A fitted model's guesses (not simulated directly).

ML-r2SCAN run on crystalline NbZrN2 gate on a-ZrO2 (remark: a learned potential made the glass; this method failed a lab check) finished: effective work function = 3.52 eV